Estimates, from a fitted model

# ML-estimated heat conductivity [W/(cm K)]; ML-estimated mean atomic volume [Å³]
Co2.18Fe0.82Si = 0.324 11.2
Cd1 Nb1 Te3 = 0.0084 28
K10Cd2AgP5 = 0.0092 31
Co1 F8 Fe2 Na2 = 0.0175 12.4
BaNi5 = 0.263 15.1
Ba0.9Sr0.1F2 = 0.0358 19.3
K3EuF6 = 0.0206 18.9
Zn0.92Be0.08Se = 0.060 22
Cd0.69Mn0.31Te (F-43m) = 0.0187 33
Bi1 Ho3 O6 = 0.0168 14.8
Ba1 Nd2 Se4 = 0.0119 29
terbium(III) telluride (Pnma) = 0.0102 30
Al1 K1 Te2 = 0.0121 32
Te3Pt = 0.119 26
Sc0.95Yb1.05Si2O7 (C2/m) = 0.0496 12.1
Cu1 I1 S2 = 0.0212 25
Ga0.03In0.97Ag0.2Cu0.75Te2 (I-42d) = 0.0190 30
Yb0.224Lu0.896Ir0.98Sb0.9 = 0.0459 21
Ba0.7Sr0.3O2 = 0.0140 15.8
Mn1 O4 Y2 = 0.0470 13.9
Fe5 O12 Yb3 (Ia-3d) = 0.053 11.7
Fe5 S12 Tm3 = 0.0279 19.4
Ca3GaSb3 = 0.0148 29
CaSnAs1.03P0.97 = 0.0232 27